# Output of a DFT surrogate

ML-r2SCAN predicts that a dilute V solute in Ru (P63/mmc) has a solution energy relative to the elemental solute of -0.66 eV. an ML model of a dielectric-dependent hybrid + spin-orbit coupling predicts that the β-AlGaO3/β-Al0.75In0.5Ga0.75O3 heterojunction, coherently strained to (010)-oriented β-Al1.25Ga0.75O3 (remark: this method failed a lab check) has a conduction band discontinuity ΔEc (positive if higher in the second layer) of -1.33 eV.